## Y<sub>2</sub>Mn<sub>3</sub>CoGe<sub>4</sub> in P-4m2
ML-PBEsol results
saturation magnetization: 0.310 T

## URh3O6 in R-3
ML-r²SCAN results
saturation magnetization: 0.022 T